Please note that all values here are machine-learned estimates of the indicated method's results, not actual calculations or measurements. Some random noise has been added.

The estimated HSE06 result for the binding energy (drop in energy from two distant neutral defects to one neutral pair) of rutile TiO2 with one Al atom in an interstitial position sitting right next to W occupying one Ti site is 1.50 eV.
Using estimated r2SCAN, we find that the interfacial dopant segregation energy for substitutional Al at the interface between amorphous Nb0.9Ti0.1O2.45 and SiGe(001) (remark: an idealized interface; a learned potential made the glass) is -1.3 eV.
System: Au(111) deposited over F impurities at 5.1e14 cm⁻² on KCl(001) (rock salt structure) (remark: this method failed a lab check: a work of adhesion's change between two substrates); functional: estimated r2SCAN+rVV10; relaxed separation energy per unit area: about 0.5 J/m2.
For the Fe interstitial and Sc at a site normally held by Si side by side in Si2N2O (Cmc21), estimated HSE06 gives the pair binding strength (energy by which the neutral pair lies below its separate neutral constituents) as about 5.2 eV.
In estimated HSE06, the interstitial trapping energy associated with an extra Ta atom between lattice sites trapped by a cluster of three B substituted next to a vacancy in Ge (Fd-3m) (remark: all defects neutral) is about 5.31 eV.
In estimated r2SCAN, the segregation energy (energy change on moving the dopant from inside the semiconductor to its most stable interface site) associated with an interface between WGe2 (MoSi2 type) and Si(001) containing substitutional S on the Si site (remark: an idealized interface) is -2.22 eV.
Going by estimated HSE06, the binding energy (separated minus paired, all defects neutral) for substitutional Ga and Si at a site normally held by Ge in adjacent positions in the Ge (Fd-3m) lattice should be -0.1 eV.
